{"compound": "Ba dissolved in Co (hcp) at 850 K", "method": "ML-r2SCAN", "free energy of segregation to grain boundaries [eV]": -2.0}
{"compound": "Al with In in solid solution (750 K)", "method": "ML-r2SCAN", "free energy of segregation to grain boundaries [eV]": -0.5}